Surrogate-model predictions for known or invented materials (not first-principles results):

Formula	Functional	Remark	Work of adhesion [J m⁻²]
double-layer Co₂Si₄O₁₁	ML-r2SCAN+rVV10	this method failed a lab check	0.276
double-layer Ag₂As₄S₃F₂	ML-r2SCAN+rVV10	this method failed a lab check	0.333
double-layer PbAs₂Te₄	ML-r2SCAN+rVV10	this method failed a lab check	0.342
double-layer Fe₃S₄	ML-r2SCAN+rVV10	this method failed a lab check	0.381
double-layer YCI	ML-r2SCAN+rVV10	this method failed a lab check	0.238
bilayer Ca5As2S4	ML-r2SCAN+rVV10	this method failed a lab check	0.333
double-layer CaCl₂(H₂O)₂	ML-r2SCAN+rVV10	this method failed a lab check	0.410
double-layer LiAlP₂S₆	ML-r2SCAN+rVV10	this method failed a lab check	0.230
double-layer NiI₂	ML-r2SCAN+rVV10	this method failed a lab check	0.228
double-layer ScI₃	ML-r2SCAN+rVV10	this method failed a lab check	0.188
double-layer Te₂SbS₂	ML-r2SCAN+rVV10	this method failed a lab check	0.346
double-layer Cd₂GaS₃	ML-r2SCAN+rVV10	this method failed a lab check	0.302
double-layer Mg₂Al₂Se₅	ML-r2SCAN+rVV10	this method failed a lab check	0.239
bilayer ZrTe5	ML-r2SCAN+rVV10	this method failed a lab check	0.270
double-layer NiS	ML-r2SCAN+rVV10	this method failed a lab check	0.454
bilayer WS2 (group 160)	ML-r2SCAN+rVV10	this method failed a lab check	0.344
double-layer TaRhS₄	ML-r2SCAN+rVV10	this method failed a lab check	0.332
double-layer PdBr₂	ML-r2SCAN+rVV10	this method failed a lab check	0.262
double-layer FeOBr	ML-r2SCAN+rVV10	this method failed a lab check	0.232
bilayer PdSI2	ML-r2SCAN+rVV10	this method failed a lab check	0.280
double-layer GeP₂	ML-r2SCAN+rVV10	this method failed a lab check	0.301
bilayer TaTe4Cl	ML-r2SCAN+rVV10	this method failed a lab check	0.308
bilayer Hf2PTe2	ML-r2SCAN+rVV10	this method failed a lab check	0.355
double-layer MgAsSe₃	ML-r2SCAN+rVV10	this method failed a lab check	0.242